# Output of a DFT surrogate for real and hypothetical materials (not calculations)

We ran ML-HSE06 with spin–orbit coupling on the In₀.₄₃₇₅Al₀.₁₈₇₅Ga₀.₃₇₅As/InAs₁₋ₓPₓ (x = 0.875) heterojunction grown on Hg₀.₃₁₂₅Cd₀.₆₈₇₅S(001) (remark: this method failed a lab check) and found that its electron barrier from the first layer into the second is 0.02 eV.
When Si0.34375Ge0.65625/ZnS0.5Se0.125Te0.375 on Ge(001) is calculated with ML-HSE06 with spin–orbit coupling (remark: this method failed a lab check), the electron barrier from the first layer into the second is 0.31 eV.
We ran ML-HSE06 with spin–orbit coupling on Si0.1875Ge0.78125Sn0.03125/ZnS0.6875Te0.3125 on Zn0.25Mg0.75S(001) (remark: this method failed a lab check) and found that its electron barrier from the first layer into the second is 0.15 eV.
When Al0.6875Ga0.3125P/AlP0.375Sb0.625 on In0.375Al0.625As(001) is calculated with ML-HSE06 with spin–orbit coupling (remark: this method failed a lab check), the electron barrier from the first layer into the second is 0.45 eV.
We ran ML-HSE06 with spin–orbit coupling on the AlSb/In₀.₅Al₀.₄₃₇₅Ga₀.₀₆₂₅As heterojunction grown on In₀.₃₇₅Al₀.₆₂₅As(001) (remark: this method failed a lab check) and found that its electron barrier from the first layer into the second is -0.35 eV.
When the InₓGa₁₋ₓAs (x = 0.75)/Al₀.₈₇₅Ga₀.₁₂₅P₀.₈₇₅Sb₀.₁₂₅ heterojunction grown on In₀.₈₂Al₀.₁₈As(001) is calculated with ML-HSE06 with spin–orbit coupling (remark: this method failed a lab check), the electron barrier from the first layer into the second is 0.50 eV.
We ran ML-HSE06 with spin–orbit coupling on the InₓGa₁₋ₓSb (x = 0.3125)/InₓAl₁₋ₓSb (x = 0.125) heterojunction grown on InAs₀.₆₈₇₅Sb₀.₃₁₂₅(001) (remark: this method failed a lab check) and found that its electron barrier from the first layer into the second is 0.74 eV.
We ran ML-HSE06 with spin–orbit coupling on the GaAs₁₋ₓPₓ (x = 0.0625)/AlₓGa₁₋ₓAs (x = 0.0625) heterojunction grown on GaAs(110) (remark: this method failed a lab check) and found that its electron barrier from the first layer into the second is 0.02 eV.
When Al0.5Ga0.5As/In0.0625Ga0.9375As on In0.25Al0.75As(001) is calculated with ML-HSE06 with spin–orbit coupling (remark: this method failed a lab check), the electron barrier from the first layer into the second is -0.53 eV.
We ran ML-HSE06 with spin–orbit coupling on the In₀.₁₂₅Al₀.₃₁₂₅Ga₀.₅₆₂₅As/InₓGa₁₋ₓP (x = 0.75) heterojunction grown on In₀.₉₃₇₅Ga₀.₀₆₂₅P(001) (remark: this method failed a lab check) and found that its electron barrier from the first layer into the second is -0.10 eV.
We ran ML-HSE06 with spin–orbit coupling on the GaAs₁₋ₓSbₓ (x = 0.9375)/AlAs₁₋ₓSbₓ (x = 0.375) heterojunction grown on GaSb(001) (remark: this method failed a lab check) and found that its electron barrier from the first layer into the second is 0.13 eV.
When the InSb/InₓAl₁₋ₓSb (x = 0.8125) heterojunction grown on In₀.₈₁₂₅Al₀.₁₈₇₅Sb(001) is calculated with ML-HSE06 with spin–orbit coupling (remark: this method failed a lab check), the electron barrier from the first layer into the second is 0.20 eV.